formula & symmetry & system & theory & remark & result \\
\hline
Na5BaTaP4 & Cc & (010) surface plane & ML-r2SCAN+rVV10 & - & γ_surf 0.62 J m⁻² \\
CaZnO2 & R-3m & - & ML-r2SCAN meta-GGA & without LO-TO splitting & ω_max(Γ) 550 cm^-1 \\